Machine-learning estimates, not calculations

cubic Ir(111) grown on cubic SiC2N4(110) was studied in ML-r2SCAN+rVV10 (remark: this method failed a lab check: work of separation), where its work of separation equals 0.64 J/m². cubic Cu3Au(111) grown on hexagonal Ta3AlC2(0001) was studied in ML-r2SCAN+rVV10, where its work of separation equals 4.03 J/m². Within ML-r2SCAN+rVV10, P6/mmm YSi2(11-20) on Pm-3m CoGa(110) is found to have a work of separation of 2.47 J/m². orthorhombic AuSn4(001) grown on hexagonal ScAl3C3(0001) was studied in ML-r2SCAN+rVV10 (remark: this method failed a lab check: work of separation), where its work of separation equals 1.86 J/m². Within ML-r2SCAN+rVV10, P42/mnm MgF2(100) on R-3m CuRhO2(01-12) is found to have a work of separation of 0.85 J/m². Within ML-r2SCAN+rVV10, CrB-type NiB(010) grown on Heusler Co2MnSn(110) is found to have a work of separation of 3.24 J/m². hexagonal NbN(10-10) grown on monoclinic CoGe(001) was studied in ML-r2SCAN+rVV10, where its work of separation equals 2.16 J/m². Within ML-r2SCAN+rVV10, fcc Pt(111) grown on bcc W(110) is found to have a work of separation of 5.72 J/m². Within ML-r2SCAN+rVV10, cubic PrB6(111) grown on cubic TiRu(110) is found to have a work of separation of 3.2 J/m². Within ML-r2SCAN+rVV10, tetragonal SrGa4(103) grown on tetragonal MnIr(110) is found to have a work of separation of 2.96 J/m². fcc Pb(100) grown on cubic BaSnO3(110) was studied in ML-r2SCAN+rVV10 (remark: this method failed a lab check: work of separation), where its work of separation equals 0.85 J/m². Within ML-r2SCAN+rVV10, cubic CdF2(111) grown on trigonal BaMg2P2(0001) is found to have a work of separation of 1.04 J/m².